Estimates from a network trained on simulations (not calculations).

1. Ge1 Te1 (space group F-43m, #216), (100) facet: ML-r2SCAN ΔE_COOH* (r2SCAN) -0.12 eV
2. Co4 Mg1 P2 (space group P4<sub>2</sub>/mnm, #136), (110) facet: ML-r2SCAN surface energy 1.76 J m-2